Machine-learning estimates for known or invented materials.

ML-r2SCAN with HSE06 band edges gives hydrogen at an interstitial site in cubic strontium monoxide in Fm-3m, #225 (remark: further charges may be stable) a (1+/0) defect level above the top of the valence band of 3.60 eV.
ML-HSE06 gives rhodium on the zinc site in cubic zinc monosulfide in F-43m, #216 (remark: further charges may be stable) a (1+/0) defect level above the top of the valence band of 0.82 eV.
ML-r2SCAN with HSE06 band edges gives nitrogen on the oxygen site in orthorhombic calcium orthosilicate in Pnma, #62 (remark: further charges may be stable) a (1+/0) defect level above the top of the valence band of 1.15 eV.
ML-r2SCAN with HSE06 band edges gives aluminum on the zinc site in rhombohedral zinc metatitanate in R-3, #148 (remark: further charges may be stable) a (1+/0) defect level above the top of the valence band of 4.03 eV.
ML-DD-RSH-CAM gives magnesium on the copper site in tetragonal CuBSe2 in I-42d, #122 (remark: further charges may be stable) a (1+/0) defect level above the top of the valence band of 2.62 eV.
ML-r2SCAN with HSE06 band edges gives As on S's site in Er2HfS5 in Pnma (remark: further charges may be stable; 4f levels left out) a (1+/0) defect level above the top of the valence band of 0.78 eV.
ML-DD-RSH-CAM gives Zr on Y's site in Y3Au3Sb4 in I-43d (remark: further charges may be stable) a (1+/0) defect level above the top of the valence band of 0.87 eV.
ML-HSE06 predicts that the fluorine vacancy in trigonal Cs8HRuCl5F6 in P3m1, #156 (remark: further charges may be stable) has a (1+/0) defect level above the top of the valence band of 1.59 eV.
ML-HSE06 predicts that Si on N's site in GaN in F-43m (remark: further charges may be stable) has a (1+/0) defect level above the top of the valence band of 1.34 eV.
ML-HSE06 predicts that tungsten on the niobium site in rhombohedral Li2TaNbO6 in R3, #146 (remark: further charges may be stable) has a (1+/0) defect level above the top of the valence band of 4.17 eV.
ML-HSE06 gives F on O's site in CaMn(BO3)2 in R-3 (remark: further charges may be stable) a (1+/0) defect level above the top of the valence band of 2.42 eV.
ML-DD-RSH-CAM gives bromine on the selenium site in monoclinic ordered Sc2Se0.5S2.5 in C2/m, #12 (remark: further charges may be stable) a (1+/0) defect level above the top of the valence band of 1.23 eV.
ML-r2SCAN+rVV10 with HSE06 band edges gives rhenium on the molybdenum site in monoclinic ordered W0.5Mo0.5Te2 in Pm, #6 (remark: further charges may be stable) a (1+/0) defect level above the top of the valence band of 0.82 eV.
ML-r2SCAN with HSE06 band edges predicts that lanthanum on the strontium site in rhombohedral Li4SrP2 in R-3m, #166 (remark: further charges may be stable) has a (1+/0) defect level above the top of the valence band of 1.62 eV.
ML-r2SCAN with HSE06 band edges predicts that a native oxygen interstitial in rhombohedral BiAl(BO3)2 in R-3, #148 (remark: further charges may be stable) has a (1+/0) defect level above the top of the valence band of 0.54 eV.
ML-r2SCAN+rVV10 with HSE06 band edges gives holmium on the strontium site in tetragonal Sr4SbAsO in I4mm, #107 (remark: further charges may be stable; 4f levels left out) a (1+/0) defect level above the top of the valence band of 1.74 eV.
ML-HSE06 predicts that fluorine on the selenium site in monoclinic Cu2HgSiTe3Se in Cm, #8 (remark: further charges may be stable) has a (1+/0) defect level above the top of the valence band of 0.75 eV.
ML-HSE06 gives lanthanum on the strontium site in tetragonal Sr3Ga2O6 in I4/mmm, #139 (remark: further charges may be stable) a (1+/0) defect level above the top of the valence band of 2.89 eV.
ML-r2SCAN with HSE06 band edges gives nickel on the indium site in tetragonal Al3In4Sb4As3 in P-42m, #111 (remark: further charges may be stable) a (1+/0) defect level above the top of the valence band of 0.01 eV.
ML-r2SCAN with HSE06 band edges gives Se on Sb's site in BiSb3O9 in P21/m (remark: further charges may be stable) a (1+/0) defect level above the top of the valence band of 2.32 eV.
ML-HSE06 gives a native tellurium interstitial in cubic Cs3SbTe4 in I-43m, #217 (remark: further charges may be stable) a (1+/0) defect level above the top of the valence band of 0.44 eV.
ML-HSE06 predicts that molybdenum on the arsenic site in monoclinic zinc diarsenide (remark: further charges may be stable) has a (1+/0) defect level above the top of the valence band of 0.17 eV.
ML-HSE06 predicts that W on Ta's site in Ba4Ta2O9 in P63/m (remark: further charges may be stable) has a (1+/0) defect level above the top of the valence band of 4.08 eV.
ML-r2SCAN with HSE06 band edges gives F on O's site in SrZnO2 in Pnma (remark: further charges may be stable) a (1+/0) defect level above the top of the valence band of 3.78 eV.